tetragonal Al1 Pd9 Sb2 (P4/mmm, #123) by ML-DFT-r2SCAN -> N(EF) 0.341 per eV per atom